Estimated by a model fitted to DFT

We ran surrogate r2SCAN+rVV10 on P63/mmc CaIn2P2(0001) on P42/nmc HfO2(101) and found that its work of separation is 1.14 J/m². When the Pa3̄ PdSb₂(110)/Fm3̄m Cu(111) interface is calculated with surrogate r2SCAN+rVV10, the work of separation is 2.15 J/m². We ran surrogate r2SCAN+rVV10 on Cu3Au(111) on SrO(110) (rock salt structure) (remark: this method failed a lab check: a work of adhesion's change between two substrates) and found that its work of separation is 1.25 J/m². We ran surrogate r2SCAN+rVV10 on the P4/mmm CoPt(101)/R3̄m RbLaS₂(101̄4) interface (remark: this method failed a lab check: work of separation) and found that its work of separation is 1.15 J/m². When R-3m CaUO4(01-12) on Fm-3m BaF2(111) is calculated with surrogate r2SCAN+rVV10, the work of separation is 0.49 J/m². When the Pm3̄m Ni₃Si(111)/R3̄m Tl₂O(0001) interface is calculated with surrogate r2SCAN+rVV10 (remark: this method failed a lab check: work of separation), the work of separation is 1.04 J/m². We ran surrogate r2SCAN+rVV10 on P6/mmm HfB2(0001) on P-3m1 MgCl2(0001) (remark: this method failed a lab check: work of separation) and found that its work of separation is 0.38 J/m². When Os(0001) on a PbWO₄(101) substrate is calculated with surrogate r2SCAN+rVV10 (remark: this method failed a lab check: a work of adhesion's change between two substrates), the work of separation is 0.88 J/m². When the Pbcn Mo₂C(101)/P6₃/mmc K₃Bi(0001) interface is calculated with surrogate r2SCAN+rVV10 (remark: this method failed a lab check: work of separation), the work of separation is 1.11 J/m². We ran surrogate r2SCAN+rVV10 on the P6̄m2 TaN(112̄0)/P4₂/mnm ZnF₂(100) interface (remark: this method failed a lab check: work of separation) and found that its work of separation is 2.03 J/m². We ran surrogate r2SCAN+rVV10 on Fm-3m Pt(100) on P63/mmc ScTe(10-13) and found that its work of separation is 4.09 J/m². We ran surrogate r2SCAN+rVV10 on Ca(111) on a NiGe(011) substrate (remark: this method has passed no lab check, and failed one on pairs that react) and found that its work of separation is 2.41 J/m². When the Fm3̄m CaO(100)/Immm Na₂PtO₂(010) interface is calculated with surrogate r2SCAN+rVV10, the work of separation is 0.64 J/m². We ran surrogate r2SCAN+rVV10 on the Fm3̄m Al(100)/C2/m NbAs₂(201̄) interface and found that its work of separation is 1.9 J/m². We ran surrogate r2SCAN+rVV10 on the P6₄22 TaSi₂(101̄0)/Pnma Ca₃SiO(100) interface (remark: this method failed a lab check: work of separation) and found that its work of separation is 2.3 J/m². We ran surrogate r2SCAN+rVV10 on the Fd3̄m SrPd₂(110)/C2/m Sr₂Ru₃O₁₀(101̄) interface and found that its work of separation is 2.8 J/m².